## Mg2HfAg [P4/mmm]
ML-r2SCAN meta-GGA results
elastic constant C44: 61.9 GPa

## GaSeS [No. 1]
ML-r2SCAN+rVV10 results
elastic constant C44: 17.8 GPa